Estimates, from a fitted model

For each compound: ML-estimated volume resistivity [μΩ·cm]; ML-estimated formation enthalpy [eV/at.]; ML-estimated bulk modulus K [GPa]
H<sub>3</sub>Pd<sub>2</sub>O<sub>2</sub> = 36.1 -0.62 71
HfZrTaPtC4 = 108 -0.66 256
LuSbRh<sub>3</sub> = 68 -0.79 172
Gd<sub>0.8</sub>Sr<sub>0.2</sub>Ni<sub>0.72</sub>Bi<sub>1.91</sub> = 128 -0.60 68
BaNi2Sb1.83P0.17 = 53 -0.63 60
EuTlSb = 230 -0.79 33.8
CeGa<sub>6</sub>Ni = 27.8 -0.48 91
Sc3Au = 96 -0.51 80
BaFe<sub>2</sub>Ga<sub>9</sub> = 152 -0.28 73
YAgBi<sub>2</sub> = 27.0 -0.55 65
Eu<sub>3</sub>Bi<sub>2</sub> = 286 -1.14 36.5
Sr<sub>6</sub>Ni<sub>25</sub>S<sub>27</sub> = 101 -0.84 78
LuNi<sub>2</sub>Au<sub>2</sub>C = 53 -0.32 158
SmAuAl<sub>3</sub> (I4mm, tetragonal) = 24.2 -0.65 93
YSb<sub>2</sub>Te<sub>2</sub> = 63 -0.81 40.8
NbHfInC = 37.0 -0.65 166